{"formula": "MgCr8Fe2NiSe16", "sg": "P21", "xc": "ML-DFT-r2SCAN", "remark": "without LO-TO splitting", "top optical phonon [cm-1]": 296}
{"formula": "W₈Bi₁₅LaO₄₈", "sg": "P1, no. 1", "xc": "ML-r²SCANh", "remark": "without LO-TO splitting", "top optical phonon [cm-1]": 960}
{"formula": "PbB₂O₄", "sg": "Ama2, no. 40", "xc": "ML-DFT-r2SCAN", "remark": "without LO-TO splitting", "top optical phonon [cm-1]": 1142}
{"formula": "Ca4Mg4CoPt3", "sg": "Pmm2", "xc": "ML-DFT-r2SCAN", "remark": "without LO-TO splitting", "top optical phonon [cm-1]": 289}
{"formula": "BiGa₄Sb₃", "sg": "R3m, no. 160", "xc": "ML-r²SCAN+rVV10", "remark": "without LO-TO splitting", "top optical phonon [cm-1]": 224}
{"formula": "V₂Mn₃Ca₂Ba₇O₂₀", "sg": "R3̄m, no. 166", "xc": "ML-r²SCAN+U", "remark": "without LO-TO splitting", "top optical phonon [cm-1]": 867}
{"formula": "NbLuO₄", "sg": "P2/m, no. 10", "xc": "ML-DFT-r2SCAN", "remark": "without LO-TO splitting", "top optical phonon [cm-1]": 820}
{"formula": "Na3IrH6", "sg": "Pnma", "xc": "ML-r²SCAN+rVV10", "remark": "without LO-TO splitting", "top optical phonon [cm-1]": 2188}